Properties predicted by machine learning for known or invented materials:

When the TiC(100)/ML GaSe contact is calculated with ML-r2SCAN+rVV10, the Wad (unrelaxed) is 0.4 J m-2. We ran ML-DFT-r2SCAN on Ti5Ga2C3 [R-3m] and found that its intrinsic resistivity at 300 K is 18 micro-ohm cm. When Ca14BeMnO16 [P4/mmm] is calculated with ML-r2SCAN+U, the electron effective mass m* is 0.6 mₑ. We ran ML-r2SCAN+rVV10 on non-crystalline Hf0.38Zr0.36Ge0.26Ox (remark: a learned potential made the glass) and found that its E_form is -3.2 eV per atom. When ordered Sr3Sb0.5P1.5 [P21/m] (at 300 kelvin) is calculated with ML-r2SCAN+rVV10, the lattice thermal conductivity without isotope scattering is 1.4 W/m-K. When a NiSb2(110)/NdScO3(100) Schottky contact is calculated with ML-r2SCAN+rVV10 with HSE06 band edges (remark: this method failed a lab check; 4f levels left out), the electron injection barrier is 2.7 eV. When bilayer NbTe2Br2 is calculated with ML-r2SCAN+rVV10 (remark: this method failed a lab check), the W_sep is 0.24 J m-2. When Ca3GeS3 [R-3] is calculated with ML-DFT-HSE06, the optical dielectric constant is 6.0. We ran ML-DFT-r2SCAN on the SrCdP2O7 (10-4) surface [P21/c] and found that its ionisation energy is 6.9 eV. We ran ML-DFT-r2SCAN on Ti3Pb on a-HfSiO4 (remark: a learned potential made the glass) and found that its W_sep (unrelaxed) is 1.1 J m-2. When the β-Ga1.75Al0.25O3/β-Sc2O3 interface, (−201) orientation, at the in-plane lattice constant of β-In0.5Ga1.5O3 is calculated with an ML model of a dielectric-dependent hybrid with spin–orbit coupling (remark: this method failed a lab check), the CBO (β-Sc2O3 − β-Al0.25Ga1.75O3) is 1.2 eV. We ran ML-r2SCAN+rVV10 on Ga2Te12Pd3Au3 [P3m1] and found that its shear modulus is 18 GPa. When MgZn4CoTe6 [Cmc21] (at 300 kelvin) is calculated with ML-r2SCAN+rVV10, the lattice thermal conductivity without isotope scattering is 11 W/m-K. We ran ML-r2SCAN with HSE06 band edges on Mg-site Li in ordered Mg0.75Hg0.25S [P-43m] (at the chemical potential limit most favorable to the defect) (remark: further charges may be stable) and found that its defect formation energy at mid-gap is 0.5 eV. We ran ML-DFT-r2SCAN on non-crystalline silicon tantalum lanthanum oxynitride (Si0.5Ta0.39La0.11O1.07N0.713) (remark: a learned potential made the glass) and found that its E_form is -2.2 eV per atom. We ran ML-DFT-HSE06 on Cs2SrCaHg2Bi2 [I-42d] and found that its estimated band gap Eg is 1.1 eV.